Surrogate-model predictions

We ran ML-estimated HSE06 on a nearest-neighbor pair of Zr replacing a Si atom and Ag on the Si site in beta-Si3N4 and found that its stabilization energy of the pair in Ag_Si(+1) + Zr_Si(0) → Ag_Si–Zr_Si(+1) is 0.35 eV. We ran surrogate HSE06 on the Hf-on-W substitution immediately neighbouring the La_W substitutional defect in 2H-WSe2 (remark: shallow levels aren't counted) and found that its ε(-2/-3) measured down from the conduction band edge is 0.23 eV. When the C_N-Cl_i complex in wurtzite GaN is calculated with ML-estimated HSE06, the binding energy when E_F lies at the valence band's top is 0.95 eV. We ran ML-HSE06 on Si substituting for O beside substitutional Cl on the N sublattice in orthorhombic Si2N2O and found that its energy lowering upon pairing, Cl_N(-2) + Si_O(-2) → Cl_N–Si_O(-4) is -0.57 eV. When interstitial Cr and a single Al atom replacing Zr side by side in Hf0.5Zr0.5O2 in hafnia's polar orthorhombic form, with Hf and Zr in alternate (001) planes is calculated with ML-HSE06 (remark: shallow levels aren't counted), the position of the +3/+2 level above the VBM is 1.62 eV. We ran estimated HSE06 on Fe(i)^+1 in zinc-blende ZnTe and found that its migration barrier is 0.41 eV. We ran estimated HSE06 on a nickel interstitial beside interstitial nitrogen in zinc-blende GaAs (F-43m) (remark: shallow levels aren't counted) and found that its 0/-1 level relative to the VBM is 0.69 eV. We ran ML-estimated HSE06 on the nearest-neighbour configuration of a single Cl atom replacing N and the Ni_i defect in hexagonal BN and found that its binding energy (positive if they attract) (between neutral defects) is 2.35 eV. When a complex of a Mg atom occupying a C site and Na in place of one Si atom in 3C-SiC is calculated with estimated HSE06 (remark: shallow levels aren't counted), the (+2/+1) level measured from the valence band maximum is 0.37 eV. When Au on Si's site next to Zn on Si's site in Si-I is calculated with ML-HSE06, the complex binding energy, Au_Si(0) + Zn_Si(-2) → Au_Si–Zn_Si(-2) is 1.12 eV. We ran ML-HSE06 on Mn at a site normally held by Si directly beside the Cd_Si substitutional defect in zircon (ZrSiO4) (remark: shallow levels aren't counted) and found that its -1/-2 ionization level above the VBM is 2.49 eV. When the Se-on-O substitution with a vacancy left by a missing Hf atom as its nearest neighbour in monoclinic HfO2 is calculated with estimated HSE06 (remark: shallow levels aren't counted), the transition level above valence band (+2/0) is 2.42 eV. We ran ML-estimated HSE06 on interstitial K next to an O interstitial in cubic Y2O3 (Ia-3) and found that its binding energy for all-neutral constituents is 3.49 eV. We ran surrogate HSE06 on the Ba_Ga-Mn_i complex in zinc-blende GaSb (F-43m) and found that its binding energy evaluated at the valence band's top is 0.6 eV. When the nearest-neighbour pair of substitutional Br on the O site and the La_Sn substitutional defect in litharge-type SnO is calculated with surrogate HSE06, the binding energy (positive if they attract) (between neutral defects) is 0.83 eV. When mobile interstitial Pd in charge state +1 in garnet Y3Al5O12 is calculated with surrogate r2SCAN, the migration enthalpy is 0.55 eV.